Machine-learning estimates, not calculations

crystal; functional; remark; W_sep [J/m2]
Ru (0001) in contact with BaWO4 (001); ML-predicted r2SCAN+rVV10; this method failed a lab check: a work of adhesion's change between two substrates; 0.92
Ibam SiSe2(100) on P-4m2 Ga2AsP(100) [zincblende (110)]; ML-predicted r2SCAN+rVV10; -; 0.19
NiAl (110) in contact with corundum-structured In2O3 (01−12); ML-predicted r2SCAN+rVV10; this method failed a lab check: a work of adhesion's change between two substrates; 2.03
Hf (0001) [P63/mmc] on Mo3Si (110) [Pm-3n]; ML-predicted r2SCAN+rVV10; -; 4.49
Pm-3n Cr3Si(100) on Pnnm CaCl2(100); ML-predicted r2SCAN+rVV10; this method failed a lab check: work of separation; 0.73
Ta (110) in contact with Ta-terminated ε-TaN-structured TaN (0001); ML-predicted r2SCAN+rVV10; this method has passed no lab check, and failed one on pairs that react; 5.6
Cu3Au(111) on ScB2(10−11) (aluminium diboride structure); ML-predicted r2SCAN+rVV10; this method has passed no lab check, and failed one on pairs that react; 2.87
Al (100) [Fm-3m] on BP (110) [F-43m]; ML-predicted r2SCAN+rVV10; this method failed a lab check: work of separation; 1.83
NiGe (011) [Pnma] on TiO (201) [C2/m]; ML-predicted r2SCAN+rVV10; -; 2.53
PaN (111) [Fm-3m] on LaLuO3 (001) [Pnma]; ML-predicted r2SCAN+rVV10; this method failed a lab check: work of separation; 2.16
TlAgTe (001) [Pnma] on MnTiO3 (0001) [R-3]; ML-predicted r2SCAN+rVV10; -; 0.85
PtSe2 (0001) [P-3m1] on Mg2Si (110) [Fm-3m]; ML-predicted r2SCAN+rVV10; this method failed a lab check: work of separation; 0.63
TbHg (100) [Pm-3m] on HfC (100) [Fm-3m]; ML-predicted r2SCAN+rVV10; -; 2.4
BAs (111)A [F-43m] on C (111) [Fd-3m]; ML-predicted r2SCAN+rVV10; -; 5.11
WC (10-10) [P-6m2] on CuNbO3 (110) [C2/m]; ML-predicted r2SCAN+rVV10; this method failed a lab check: work of separation; 1.57
Cu2ZnSiTe4 (001) [I-42m] on IrAs3 (100) [Im-3]; ML-predicted r2SCAN+rVV10; -; 0.7